| formula | symmetry | system | functional | remark | result |
|---|---|---|---|---|---|
| amorphous As<sub>7</sub>Te<sub>42</sub>Se<sub>51</sub> | - | - | ML-r2SCAN+rVV10 | a learned potential made the glass | density 5.0 g/cm³ |
| BaIn<sub>4</sub>CuSi<sub>2</sub>Ni<sub>3</sub> | #146 | - | ML-r2SCAN | - | ρ(300 K) 19 μΩ-cm |
| CaGaO(AlO<sub>3</sub>) | #37 | O monovacancy (V<sub>O</sub>), growth conditions most conducive to defect formation | ML-r2SCAN with HSE06 band edges | further charges may be stable | defect formation energy E^f for a mid-gap Fermi level 1.1 eV |
| sodium dipotassium citrate(010) surface | #2 | - | ML-r2SCAN+rVV10 | - | ionisation energy 5.1 eV |
| GaSb/Hg<sub>0.625</sub>Cd<sub>0.375</sub>S<sub>0.125</sub>Te<sub>0.875</sub> heterojunction (substrate: GaAs(001)) | - | - | ML-HSE06 + SOC | this method failed a lab check | conduction band step from the first layer to the second layer -0.8 eV |
| post-aragonite barium carbonate | - | Au interstitial (Au<sub>i</sub>), growth conditions most conducive to defect formation | ML-r2SCAN with HSE06 band edges | further charges may be stable | defect formation energy E^f for a mid-gap Fermi level 4.2 eV |
| Ba<sub>4</sub>Mg<sub>3</sub>Sc<sub>4</sub>Ti<sub>6</sub>Sb<sub>8</sub> | #115 | - | ML-r2SCAN+rVV10 | - | formation energy per atom -0.8 eV per atom |
| amorphous 35.1Ta<sub>2</sub>O<sub>5</sub>–64.9SnO<sub>2</sub> (mol%) | - | - | ML-r2SCAN+rVV10 | a learned potential made the glass | density 7.2 g/cm³ |
| BeSb2O6 | P-31m | Sb on Be's site | ML-HSE06 | further charges may be stable | charge-state transition level (+1/0) referenced to the VBM 3.7 eV |
| R-3m KBiS<sub>2</sub>(10-14)/Pm-3m BaSnO<sub>3</sub>(100) | - | - | ML-r2SCAN+rVV10 | this method failed a lab check | work of separation (WoS) 1.5 J m⁻² |
| Sb(0001) on MoO2(010) (tugarinovite structure) | - | - | ML-r2SCAN+rVV10 | this method failed a lab check | interfacial cleavage energy 0.3 J m⁻² |
| Tm<sub>5</sub>Sb<sub>3</sub> | #107 | - | ML-r2SCAN | - | plasma energy 2.9 eV |
| AgIn<sub>5</sub>S<sub>8</sub> | #216 | Sn incorporated on the In sublattice (Sn<sub>In</sub>) | ML-DD-RSH-CAM | further charges may be stable | charge-state transition level (+1/0) referenced to the VBM 1.2 eV |
| In<sub>2</sub>SnGeP<sub>4</sub> | #42 | - | ML-r2SCAN | - | plasma energy 2.2 eV |
| Pb<sub>2</sub>AcBr<sub>2</sub>F<sub>5</sub>(010) surface | #9 | - | ML-r2SCAN+rVV10 | - | ionisation energy 7.1 eV |
| β-Al<sub>x</sub>In<sub>1−x</sub>GaO<sub>3</sub> (x = 0.5)/β-Al<sub>1.25</sub>In<sub>0.5</sub>Ga<sub>0.25</sub>O<sub>3</sub> heterojunction (substrate: β-Al<sub>0.25</sub>Ga<sub>1.75</sub>O<sub>3</sub>(001)) | - | - | an ML model of a dielectric-dependent hybrid + SOC | this method failed a lab check | conduction band step from the first layer to the second layer 0.5 eV |